Surrogate-model predictions

cubic GeTe(110) deposited on BaSnO3(100) by ML-r2SCAN+rVV10 → work of separation 0.86 J/m^2